| Crystal | Theory | Remark | Reversible work of separation per unit interface area [J/m^2] |
|---|---|---|---|
| bilayer NbCoTe2 | ML-r2SCAN+rVV10 | this method failed a lab check | 0.37 |
| LiAlP$_2$Te$_6$ bilayer | ML-r2SCAN+rVV10 | this method failed a lab check | 0.26 |